* zinc hydroxide fluoride (space group No. 62), (101) facet: ML-r2SCAN meta-GGA estimated gap at face 3.4 eV
* K2Sr3O8 (potassium strontium oxide) (space group No. 100), (100) facet: ML-r²SCAN+U estimated gap at face 2.4 eV
* Na5Ag3S4 (sodium silver sulfide) (space group No. 49), (110) facet: ML-r²SCAN+rVV10 estimated gap at face 1.7 eV
* HfSe2O8 (space group No. 164), (0001) facet: ML-r²SCAN+rVV10 estimated gap at face 4.4 eV
* KBiSe2 (potassium bismuth selenide) (space group No. 14), (110) facet: ML-r²SCAN+rVV10 estimated gap at face 1.4 eV
* stannite CdCu2GeTe4, (110) facet: ML-r²SCAN+rVV10 estimated gap at face 0.2 eV
* BaMg2O3 (barium magnesium oxide) (space group No. 71), (011) facet: ML-r²SCAN+U estimated gap at face 2.9 eV
* Sc2HfS5 (scandium hafnium sulfide) (space group No. 62), (100) facet: ML-r2SCAN meta-GGA estimated gap at face 1.4 eV
* C12H6Br2Ga2FeN8 (space group C2/c), (100) surface: ML-r²SCAN+rVV10 estimated gap at face 1.9 eV
* USn4S12 (space group No. 88), (101) facet: ML-r²SCAN+rVV10 estimated gap at face 0.5 eV
* Nb2O5 (space group Pmma), (203) surface: ML-r2SCAN meta-GGA estimated gap at face 1.5 eV
* dialuminum tritelluride (space group No. 167), (0001) facet: ML-r2SCAN meta-GGA estimated gap at face 0.6 eV
* Ca6Te5S (space group No. 12), (131) facet: ML-r²SCAN+rVV10 estimated gap at face 1.8 eV
* FrSbS2 (space group No. 15), (110) facet: ML-r²SCAN+rVV10 estimated gap at face 2.1 eV
* BaZn2OsH8 (barium zinc osmium hydride) (space group No. 131), (101) facet: ML-r2SCAN meta-GGA estimated gap at face 1.9 eV
* YO2 (yttrium oxide) (space group No. 29), (100) facet: ML-r²SCAN+U estimated gap at face 3.5 eV
* Ca3SbN (space group No. 194), (10-11) facet: ML-r²SCAN+rVV10 estimated gap at face 0.6 eV
* Ba2CuTi2O7 (barium copper titanium oxide) (space group No. 113), (103) facet: ML-r2SCAN meta-GGA estimated gap at face 0.6 eV
* ferric antimonate (space group No. 12), (010) facet: ML-r²SCAN+U estimated gap at face 2.2 eV
* SrAs2B4O10 (space group P-1), (001) surface: ML-r2SCAN meta-GGA estimated gap at face 4.6 eV
* As5O8 (space group No. 12), (100) facet: ML-r²SCAN+U estimated gap at face 3.1 eV
* YK2IO6 (space group No. 225), (100) facet: ML-r2SCAN meta-GGA estimated gap at face 2.7 eV
* Mg2ZnN2 (magnesium zinc nitride) (space group No. 139), (112) facet: ML-r2SCAN meta-GGA estimated gap at face 0.7 eV
* LiBeN (space group P63mc), (10-10) surface: ML-r2SCAN meta-GGA estimated gap at face 2.3 eV